compound, symmetry, theory, estimated band gap [eV]
LaPd4Au, F-43m, ML-r2SCAN, 0.00